compound; symmetry; case; method; remark; result
Na2SiS3; P-1, #2; neutral v_S center, S-rich; ML-r2SCAN+rVV10; -; ΔEf 2.63 eV
DyZrNS2; C2/m, #12; -; ML-r²SCAN; without LO-TO splitting; ω_max(Γ) 662 cm-1